Machine-learning estimates, not calculations

estimated HSE06 run on 4H-SiC in P63mc, No. 186, aluminum on the carbon site paired with chlorine on the carbon site (remark: shallow levels aren't counted) finished: (+1/0) donor level above the valence band = 2.5 eV
ML-HSE06 run on ferroelectric orthorhombic HfO2, aluminum on the hafnium site paired with the sodium interstitial (remark: shallow levels aren't counted) finished: (-1/-2) double acceptor level above the valence band = 5.95 eV
ML-predicted HSE06 run on alpha-Al2O3 in R-3c, No. 167, arsenic on the oxygen site paired with tungsten on the aluminum site (remark: shallow levels aren't counted) finished: (+4/+3) transition level above the valence band = 1.15 eV
ML-HSE06 run on α-quartz SiO2 in P3221, Si on O's site next to a vacancy of O (remark: shallow levels aren't counted) finished: (+4/+2) transition level above the valence band = 0.71 eV